Predictions of a model fitted to DFT for real and hypothetical materials.

crystal & functional & remark & interfacial work of separation [J/m^2] \\
\hline
monoclinic NiWO$_4$ (120) with a P-AuBr (001) overlayer & ML-r2SCAN+rVV10 & this method failed a lab check & 0.28 \\
hexagonal NbAu$_2$ (10$\bar{1}$0) with an orthorhombic SrSn (010) overlayer & ML-r2SCAN+rVV10 & this method failed a lab check & 2.09 \\